1. CsCuMnF6 [P-1]: ML-DFT-r2SCAN estimated least direct gap with spin-orbit coupling 1.0 eV
2. Ag2ZnGeSe2S2 [Pmn2_1]: ML-GW (G0W0@r2SCAN) estimated least direct gap with spin-orbit coupling 1.4 eV
3. Ac3LaAs2N2 [P-42_1m]: ML-r2SCAN+rVV10 estimated least direct gap with spin-orbit coupling 0.3 eV
4. Rb6TiP4 [P6_3mc]: ML-DFT-HSE06 estimated least direct gap with spin-orbit coupling 1.4 eV
5. CsNa3ScSn2F13 [P-1]: ML-DFT-HSE06 estimated least direct gap with spin-orbit coupling 5.3 eV
6. Fr2LiLaI6 [Fm-3m]: ML-DFT-HSE06 estimated least direct gap with spin-orbit coupling 3.9 eV
7. SrNiC2 [P4_1]: ML-DFT-HSE06 estimated least direct gap with spin-orbit coupling 1.0 eV
8. Bi3InTe6 [R3m]: ML-DFT-HSE06 estimated least direct gap with spin-orbit coupling 0.2 eV
9. SrSbS2F [P-1]: ML-DFT-HSE06 estimated least direct gap with spin-orbit coupling 2.2 eV
10. Ca3BiV3O12 [C2/m]: ML-DFT-r2SCAN estimated least direct gap with spin-orbit coupling 3.1 eV
11. HfCu3O6 [Cm]: ML-DFT-HSE06 estimated least direct gap with spin-orbit coupling 1.5 eV
12. Cs2K3Ag10Bi2Br21 [P-1]: ML-r2SCAN+rVV10 estimated least direct gap with spin-orbit coupling 1.7 eV